Formula	Space group	System	Functional	Remark	Result
TaMg<sub>2</sub>N<sub>3</sub>	C2/m, #12	-	ML-r2SCAN meta-GGA	-	hole effective mass 0.78 m0
MgZnSrF<sub>6</sub>	Cmmm, #65	-	ML-r²SCAN+U	without LO-TO splitting	maximum zone-center phonon frequency (no LO-TO splitting) 516 1/cm
W<sub>2</sub>CaO<sub>7</sub>	P2<sub>1</sub>, #4	(101) facet	ML-r2SCAN meta-GGA	-	valence band maximum below the vacuum level 8.06 eV
InSc<sub>7</sub>Y<sub>8</sub>O<sub>24</sub>	P-1, #2	fluorine-for-oxygen substitution	ML-HSE06 hybrid DFT	further charges may be stable	E(0/1−) - E<sub>VBM</sub> 5.22 eV
BeS	P63mc	Li on Be's site	an ML model of the study of a defect (r²SCAN+rVV10, against HSE06's band edges, with one trapped carrier's self-interaction removed)	further charges may be stable	defect formation energy at mid-gap under the most favorable growth conditions -0.06 eV
SnAlTa<sub>3</sub>Hf<sub>3</sub>	Cmmm, #65	-	ML-r2SCAN meta-GGA	-	plasma frequency ω<sub>p</sub> 3.52 eV
Sn<sub>21</sub>Th<sub>4</sub>Sr<sub>4</sub>Cl<sub>3</sub>	P-3m1, #164	-	ML-r2SCAN meta-GGA	-	B<sub>0</sub> 44.8 GPa
Cd2Si2Ag4TeSeS6	P-1	-	ML-GW (G0W0@r²SCAN)	-	predicted E<sub>gap</sub> 2.13 eV